Properties predicted by machine learning for possibly hypothetical materials (not simulated directly):

ML-DFT-r2SCAN run on BaGaF6 (R-3m) finished: predicted band gap = 0.00 eV
ML-DFT-r2SCAN run on HfTa9O25 (P-1) finished: predicted band gap = 0.00 eV
ML-DFT-r2SCAN run on Cr3RhN (Pm-3m) finished: predicted band gap = 0.00 eV
ML-r2SCAN+rVV10 run on IrIn3 (P42/mnm) finished: predicted band gap = 0.00 eV
ML-DFT-r2SCAN run on Zr2Ir3Ge (R-3m) finished: predicted band gap = 0.00 eV
ML-DFT-r2SCAN run on KAg6Se4 (I4/mmm) finished: predicted band gap = 0.00 eV
ML-r2SCAN+rVV10 run on Ba6Se3SCl2 (C2/m) finished: predicted band gap = 0.00 eV
ML-DFT-r2SCAN run on NaCe18Zn3Sn6S44 (P-1) finished: predicted band gap = 0.00 eV
ML-r2SCAN+U run on Nb2Tl2Co2S2O15 (P312) finished: predicted band gap = 2.68 eV
ML-DFT-r2SCAN run on Sc3WO6 (Ibca) finished: predicted band gap = 1.12 eV
ML-DFT-r2SCAN run on Sc6VIn2Co2 (I4/mcm) finished: predicted band gap = 0.00 eV
ML-DFT-r2SCAN run on DyUO4 (I41/amd) (remark: 4f levels left out) finished: predicted band gap = 0.36 eV